Predictions of a model fitted to DFT (not first-principles results)

cubic LaS (100)/cubic Ti₂C (110) interface, coincidence cell 3 by ML-r2SCAN+rVV10 (remark: this method failed a lab check) → separation work 2.09 J/m2
SrPd4As2 [P42/mnm] by ML-DFT (r2SCAN) → predicted band gap 0.00 eV